- monolayer Bi2Se3 on Pd(110): ML-r²SCAN+rVV10 with HSE06 band edges (remark: this method failed a lab check) n-type Schottky barrier height -0.43 eV
- silver(111)/1L bismuth telluride junction: ML-r²SCAN+rVV10 with HSE06 band edges (remark: this method failed a lab check) n-type Schottky barrier height -0.83 eV
- zirconium silicon selenide/1L platinum ditelluride junction: ML-r²SCAN+rVV10 with HSE06 band edges (remark: this method failed a lab check) n-type Schottky barrier height 0.92 eV
- monolayer phosphorene on Ru(10-11): ML-r²SCAN+rVV10 with HSE06 band edges (remark: this method failed a lab check) n-type Schottky barrier height 0.55 eV